At 300 K, Y2CrFe0.1Sb0.9O7 [Fd-3m] has an ML-estimated elastic constant C12 of 109 GPa.
At 300 K, Cs3Rb4Na3W2Cl18 has an ML-estimated elastic constant C12 of 11.1 GPa.
At 300 K, Rh3Si has an ML-estimated elastic constant C12 of 172 GPa.